Estimated by a model fitted to DFT

| crystal | symmetry | case | theory | remark | depth of the +2/0 level below the CBM [eV] |
|---|---|---|---|---|---|
| wurtzite GaN | P63mc | F_N-Ni_i complex | ML-predicted HSE06 | shallow levels aren't counted | 0.73 |